At the ML-hybrid DFT (HSE06) level, LiLa2Nb2O5S2 in #71 shows a predicted energy gap of 0.05 eV.
At the ML-hybrid DFT (HSE06) level, Sr8AuAc5 in I-4 shows a predicted energy gap of 0.00 eV.
According to ML-hybrid DFT (HSE06), CsHg2Br5 in #11 has a predicted energy gap of 2.96 eV.
According to ML-hybrid DFT (HSE06), Be6Cu3SiSn2S12 in #160 has a predicted energy gap of 0.03 eV.
According to ML-hybrid DFT (HSE06), Nb3InSnO10 in #174 has a predicted energy gap of 2.52 eV.
According to ML-hybrid DFT (HSE06), H4MoO4 in #82 has a predicted energy gap of 3.01 eV.
According to ML-hybrid DFT (HSE06), sodium perrhenate in #142 has a predicted energy gap of 5.40 eV.
According to ML-hybrid DFT (HSE06), CsKCd2BiSb in #156 has a predicted energy gap of 0.08 eV.
At the ML-hybrid DFT (HSE06) level, K2Ba3U7O26 in #55 shows a predicted energy gap of 2.67 eV.
At the ML-hybrid DFT (HSE06) level, Na2SrI4 in #63 shows a predicted energy gap of 4.54 eV.
At the ML-hybrid DFT (HSE06) level, potassium tetraamidozincate in #2 shows a predicted energy gap of 3.54 eV.
According to ML-hybrid DFT (HSE06), K2MgH4 in I4/mmm has a predicted energy gap of 4.51 eV.
At the ML-hybrid DFT (HSE06) level, C8H8BrN3O2S in #2 shows a predicted energy gap of 3.87 eV.
According to ML-hybrid DFT (HSE06), GeSc6Se3S2 in #12 has a predicted energy gap of 0.00 eV.
According to ML-hybrid DFT (HSE06), BiZr31O64 in #8 has a predicted energy gap of 2.12 eV.
At the ML-hybrid DFT (HSE06) level, BiMn7(PO4)12 in C2/m shows a predicted energy gap of 0.34 eV.
According to ML-hybrid DFT (HSE06), Zr2TeS3 in #12 has a predicted energy gap of 0.44 eV.
At the ML-HSE06+D3 level, AlAsMoO7 in #4 shows a predicted energy gap of 4.48 eV.
According to ML-hybrid DFT (HSE06), Ca2V3O8 in #186 has a predicted energy gap of 2.50 eV.
According to ML-hybrid DFT (HSE06), LiY8Ag3P4O8 in #164 has a predicted energy gap of 1.26 eV.
At the ML-hybrid DFT (HSE06) level, LiCrGeO4 in #4 shows a predicted energy gap of 4.70 eV.
According to ML-hybrid DFT (HSE06), Ca2SnO4 in P42/ncm has a predicted energy gap of 4.71 eV.
According to ML-hybrid DFT (HSE06), IAgSeCl in P21 has a predicted energy gap of 1.64 eV.
According to ML-hybrid DFT (HSE06), magnesium selenide in #63 has a predicted energy gap of 2.94 eV.